compound	method	remark	electron Schottky barrier [eV]
AlGaN2(10-10)–Ti3Pt5 interface	ML-r2SCAN with HSE06 band edges	this method failed a lab check	1.62
InP(001)–MgAu interface	ML-r2SCAN with HSE06 band edges	this method failed a lab check	0.29
PdGa on 4H-SiC(000-1)	ML-r2SCAN with HSE06 band edges	this method failed a lab check	1.76
ZnS(110)–PdTe interface	ML-r2SCAN with HSE06 band edges	this method failed a lab check	2.00
diamond(001)–PtGe interface	ML-r2SCAN with HSE06 band edges	this method failed a lab check	4.65
diamond(111)–NbCrN interface	ML-r2SCAN with HSE06 band edges	this method failed a lab check	4.23
Si(111)–Re interface	ML-r2SCAN with HSE06 band edges	this method failed a lab check	0.53
CdZnTe2(110)–Yb interface	ML-r2SCAN with HSE06 band edges	this method failed a lab check	0.05
ScRh3 on GaAs(001)	ML-r2SCAN with HSE06 band edges	this method failed a lab check	0.48
AlGaN2(10-10)–V3Pt interface	ML-r2SCAN with HSE06 band edges	this method failed a lab check	1.70
Mo3Si on Ga2AsSb(001)	ML-r2SCAN with HSE06 band edges	this method failed a lab check	0.14
6H-SiC(000-1)–TiNi2Ga interface	ML-r2SCAN with HSE06 band edges	this method failed a lab check	1.04
Si(001)–TiB2 interface	ML-r2SCAN with HSE06 band edges	this method failed a lab check	0.42
SrSi on BP(001)	ML-r2SCAN with HSE06 band edges	this method failed a lab check	0.97
Si(110)–W5Si3 interface	ML-r2SCAN with HSE06 band edges	this method failed a lab check	0.54
Si(110)–LaPt5 interface, with interfacial Se	ML-r2SCAN with HSE06 band edges	this method failed a lab check	0.52